compound  space group  case  theory  valence band maximum below the vacuum level [eV]
tetragonal La2PtO5  I4/m  (101) surface, from the bulk band edges  ML-HSE06  5.56
orthorhombic SrHg2Se2S  Cmc2_1  (110) surface, from the bulk band edges  ML-r2SCAN+rVV10  5.60
rhombohedral Ga2Al3SeI9  R-3  (11-20) surface, from the bulk band edges  ML-HSE06  6.49
tetragonal SrCu2(LuO3)2  I4/mcm  (101) surface, from the bulk band edges  ML-r2SCAN  4.48